## amorphous Y₂₀.₁Al₁₆.₁Si₃.₁O₆₀.₆
an ML model of a learned potential results
ρ_mass: 4.14 g/cm^3